The following values are all machine-learning estimates of the named functional's results, rather than calculations or measurements. Some random noise has been added.

For interstitial Cr placed at the Ga-on-SiGe(100) interface (remark: an idealized interface), ML-r²SCAN gives the segregation energy per atom (most stable interface position minus a position inside the semiconductor) as -1.8 eV.
If you need the relaxed separation work (lower of the values for leaving the impurity on the film or on the substrate) for an interface holding an amount of C equivalent to 1.00 ML between Al3Sc(111) and rutile-structured MgF2(110) (remark: not checked against measurements), ML-r²SCAN gives about 0.8 J/m².
The ML-HSE06 prediction for the binding energy (positive if they attract) (between neutral defects) of a complex of hafnium at the silicon position and the gold interstitial in zinc-blende SiGe (chemically ordered alloy) is 2.18 eV.
According to ML-r²SCAN, the film-substrate work of separation (including relaxation, with the impurity remaining on the surface where it is more stable) for ZrO2(111) (baddeleyite type) coated with Cr(110), with N at a coverage of 0.12 ML at the boundary (remark: not checked against measurements) equals about 1.3 J/m².
Within ML-HSE06, the binding energy of the added interstitial for the Ag interstitial bound to the dopant-decorated vacancy C3V in germanium (remark: all defects neutral) comes to 3.91 eV.
Q: What is the ML-HSE06 pairing energy for neutral pair from neutral constituents (isolated defects minus complex) for a nearest-neighbor Cl_{i}–Cl_{i} pair in Si? A: 0.45 eV.
If you need the segregation energy for a substitutional Zn atom at the interface that Si(110) forms with PdSi (remark: an idealized interface), ML-r²SCAN gives -1.9 eV.
Estimated sequential binding energy (energy with which the preformed neutral cluster holds one further neutral interstitial) for the defect in diamond cubic Si (Fd-3m) made by adding an extra Ti atom between lattice sites to a vacancy whose nearest neighbours include four In (ML-HSE06): 0.85 eV.
The entry for an extra Au atom between lattice sites placed at the Ga-on-Ge(100) interface (remark: an idealized interface) records the ML-r²SCAN interface segregation energy as about -3.0 eV.
If ML-r²SCAN is used for anti-CdI2-structured Ta2C(01-11) covered first with F at 11.5 atoms per nm² and then with CuAu(101) (remark: not checked against measurements), the resulting work of separation (relaxed, with the impurity staying on whichever surface gives the lower energy) is 0.2 J/m².
ML-r²SCAN puts the interface segregation energy (lowest-energy interface site minus semiconductor bulk site) for an interface between a-Y2O3 and SiGe(100) containing an extra Zn atom between lattice sites (remark: an idealized interface; a learned potential made the glass) at -2.27 eV.
Question: For a selenium dopant on an oxygen site next to a tellurium dopant on an oxygen site in θ-Al2O3, what is the binding energy (positive if they attract) (between neutral defects) in ML-HSE06? Answer: -1.1 eV.
The relaxed separation energy per unit area for Sb(0001) on B-terminated aluminium diboride-structured HfB2(0001) with 2.9e14 F atoms per square centimetre where the two meet (remark: this method has passed no lab check, and failed one on pairs that react), according to ML-r²SCAN+rVV10, is 0.8 J/m².
If ML-r²SCAN is used for Ga on the Si sublattice at the Mo3Ga/Si(111) interface (remark: an idealized interface), the resulting dopant segregation energy (positive if the dopant prefers the semiconductor interior to every interface site) is about -1.0 eV.
